Surrogate-model predictions

Lu₂WO₆(101) (P2/c) on a B₆As(0001) (R3̄m) substrate was studied in ML-r2SCAN+rVV10, where its work of separation equals 2.9 J/m².
Within ML-r2SCAN+rVV10, Gd₂BiO₂(101) (I4/mmm) on a ZrPtGe(001) (Pnma) substrate is found to have a work of separation of 1.7 J/m².